At the ML-r2SCAN meta-GGA level, Sr2Mo2O5 [P2_1/m, #11] shows an electronic permittivity by r2SCAN of 6.23.

According to ML-r2SCAN with HSE06 band edges, a missing nitrogen atom (v_N) in Al(N3)3 [R-3m, #166] (remark: further charges may be stable) has a transition level above valence band (+1/0) of 3.12 eV.

According to ML-r2SCAN+rVV10, R-3m RbHoO2(10-14) on Pnma SrIn2O4(101), fit 2 (remark: this method failed a lab check) has a work of separation of 1.32 J/m².

According to ML-r2SCAN+rVV10, amorphous Hf77Zr23 oxynitride with 36% N (remark: a learned potential made the glass) has a formation energy of -2.96 eV/atom.

According to ML-r2SCAN+rVV10, bilayer NiS2 (remark: this method failed a lab check) has a work of separation of 0.448 J/m².

According to ML-r2SCAN meta-GGA, Sc6SbSe3 [P2_1/m, #11] has a shear modulus of 35.7 GPa.

According to ML-r2SCAN meta-GGA, ZnSe(001) covered by Zr3Cu4Si2 has an interface energy of 0.08 J/m².

According to ML-r2SCAN+rVV10, Mg(NO3)2 [R-3, #148] has an energy of formation of -0.93 eV/atom.

According to ML-r2SCAN meta-GGA, Ce3Hf4Zr2O18 [R-3, #148] has a predicted band gap of 2.03 eV.

According to ML-r2SCAN+rVV10 with HSE06 band edges, a film of cubic GeTe(100) on cubic BaSnO3(110) has a valence offset (film less substrate) of 3.22 eV.

According to ML-HSE06 hybrid DFT, selenium-site fluorine (F_Se) in ε-GaSe (remark: further charges may be stable) has a transition level above valence band (0/-1) of 0.87 eV.

According to ML-r2SCAN meta-GGA, Sr5La5Cu6Ag4 [I-4m2, #119] has a predicted band gap of 0.00 eV.

According to ML-r2SCAN meta-GGA, amorphous La51Si49 oxide (remark: a learned potential made the glass) has a formation energy of -3.38 eV/atom.

According to ML-r2SCAN+rVV10, Ba6Bi2SbP [P2_1/c, #14] has a bulk modulus of 24.8 GPa.

At the ML-r2SCAN meta-GGA level, the Sc_La + La_Sc antisite pair in La4Sc3AlO12 [P-1, #2] (charge: 0) shows an energy to exchange two nearby atoms of 2.62 eV.

According to ML-HSE06 hybrid DFT, Cd3Hg3W3Se5S17 [P4mm, #99] has a predicted band gap of 2.10 eV.

According to ML-RPBE, the Y3Ni3S2O4(110) surface [Cm, #8] has an adsorption energy of OOH by RPBE of 2.79 eV.

At the ML-r2SCAN meta-GGA level, the crystalline W3Au/amorphous ZrO2 interface (remark: a learned potential made the glass) shows a unrelaxed work of separation of 2.86 J/m².

According to ML-r2SCAN meta-GGA, Zr4CSb2As [P-3m1] has a phonon-limited resistivity at 300 K of 40.5 μΩ cm.

According to ML-r2SCAN meta-GGA, a neutral missing zirconium atom (v_Zr) in ZrRu3B4 [P6_3/m, #176] (in the zirconium-rich limit) has a defect formation energy of 3.98 eV.

According to ML-r2SCAN meta-GGA, Nb44FeB90 [Cmmm, #65] has a predicted band gap of 0.00 eV.

At the ML-r2SCAN+rVV10 level, AmH3 [P6_3/m, #176] shows a shear modulus of 41.3 GPa.

According to ML-r2SCAN meta-GGA, the (211) surface of Ta3Ni [Pm-3n] has a work function of 4.02 eV.

According to ML-r2SCAN+rVV10, C10H9CuN3O6PV [P-1, #2] has a mean electron mass of 20.8 m_e.

According to ML-r2SCAN+rVV10, BeGe2P2 [P222, #16] has an energy of formation of -0.22 eV/atom.

According to ML-r2SCAN meta-GGA, Al2Ag9Sn4Pd9 [C2/m] has a shear modulus of 32.2 GPa.

At the ML-r2SCAN with hybrid band edges level, the interface between amorphous Al0.8Y0.2O1.29N0.14 and InAlAs2 (remark: a learned potential made the glass; this method failed a lab check) shows an electron barrier of 1.79 eV.

At the ML-DD-r2SCANH with spin-orbit coupling level, Mn2SiC [R-3m, #166] shows a predicted band gap of 0.73 eV.

According to ML-r2SCAN+rVV10, BaPdAlBi2 [P2_1/m, #11] has an energy of formation of -0.64 eV/atom.

According to ML-HSE06 hybrid DFT, the Sr3Ge6O9N4(101) surface [Pmmn, #59] (from the bulk band edges) has an ionization energy of 6.38 eV.

At the ML-GW (G0W0@r2SCAN) level, As9O21(VO4) [I-4] shows a predicted band gap of 4.38 eV.

At the ML-r2SCAN meta-GGA level, the CoSiIr8(-311) surface [P-1, #2] shows an adsorption energy of NH3 by r2SCAN of -1.24 eV.